Predictions of a model fitted to DFT (not calculations).

With ML-r2SCAN+rVV10, we obtain for Pt(111) on NaTaO3(120) (orthorhombic perovskite structure) (remark: this method failed a lab check) a work of separation of 0.84 J/m².

Calculations on B-ended AlB₂ (0001) with a Pb (001) overlayer with ML-r2SCAN+rVV10 (remark: this method failed a lab check) yield a work of separation of 1.27 J/m².

With ML-r2SCAN+rVV10, we obtain for CuPd(110) on MgTiO3(10−14) (ilmenite structure) (remark: this method failed a lab check) a work of separation of 1.07 J/m².

Calculations on TiB (210) with a W (110) overlayer with ML-r2SCAN+rVV10 (remark: this method failed a lab check) yield a work of separation of 5.08 J/m².

Calculations on Si-ended Ti₃SiC₂ (0001) with an Ag (111) overlayer with ML-r2SCAN+rVV10 (remark: this method failed a lab check) yield a work of separation of 2.29 J/m².

Calculations on WO₂ (100) with an Os (0001) overlayer with ML-r2SCAN+rVV10 (remark: this method failed a lab check) yield a work of separation of 2.35 J/m².

With ML-r2SCAN+rVV10, we obtain for ZnAl₂O₄ (001) with a Ru (0001) overlayer (remark: this method failed a lab check) a work of separation of 1.18 J/m².

With ML-r2SCAN+rVV10, we obtain for Al-ended LiAlO₂ (101) with a Cu₃Au (111) overlayer (remark: this method failed a lab check) a work of separation of 1.23 J/m².